| formula | space group | method | result |
|---|---|---|---|
| ZnMg14N | P-6m2 | ML-r2SCAN meta-GGA | absorptive part of the interband relative permittivity at 1.25 eV 50 |
| Y6Sb3AsS2 | C2/m | ML-r2SCAN+rVV10 | DOS(E_F) 0.29 per eV per atom |
| Al6La12C | R-3 | ML-r2SCAN meta-GGA | V/N 31 Å^3/atom |
| Ga2Cd2Ca | Pnn2 | ML-r2SCAN meta-GGA | bulk-to-shear modulus ratio 1.9 |